The following values are all machine-learning estimates of the named functional's results, rather than calculations or measurements. Some random noise has been added.

The ML-estimated r²SCAN prediction for the interfacial segregation energy (energy at the preferred interface site, taking the semiconductor interior as zero) of an interface between gold and SiGe (100) containing the Co interstitial (remark: an idealized interface) is -0.7 eV.
If ML-estimated r²SCAN is used for Sn on the Si sublattice in the interfacial region of tungsten/silicon (111) (remark: an idealized interface), the resulting bulk-to-interface segregation energy is -0.1 eV.
Modelling one Zn atom in place of a host Si atom located at the SiGe (100)/titanium monosilicide boundary (remark: an idealized interface) with ML-estimated r²SCAN, one finds that the bulk-to-interface transfer energy (dopant energy at the best interface site minus that in the semiconductor) is about -1.2 eV.
Using ML-estimated r²SCAN, we find that the segregation energy (minimum dopant energy over interface sites minus its energy within the semiconductor) for the Zn_i defect in the interfacial region of strontium/germanium (111) (remark: an idealized interface) is -1.0 eV.
Note on the Lu<sub>5</sub>Si<sub>3</sub>/germanium (100) interface with interstitial Mo (remark: an idealized interface): best-site segregation energy (interface minus semiconductor interior) with ML-estimated r²SCAN is -3.4 eV.
Question: For tantalum disilicide on SiGe (110) with a single Pd interstitial at the interface (remark: an idealized interface), what is the best-site segregation energy (interface minus semiconductor interior) in ML-estimated r²SCAN? Answer: -1.56 eV.
The ML-estimated r²SCAN functional places the segregation energy (best interface site versus semiconductor bulk, negative values favour pile-up) for interstitial Sc at the interface between LaOs<sub>2</sub> (relaxed from COD 1537874) and silicon (111) (remark: an idealized interface) at -1.97 eV.
For a system consisting of Zn substituting for Si at the junction of NbAu<sub>2</sub> and silicon (100) (remark: an idealized interface), the ML-estimated r²SCAN segregation energy per atom (most stable interface position minus a position inside the semiconductor) is -1.6 eV.
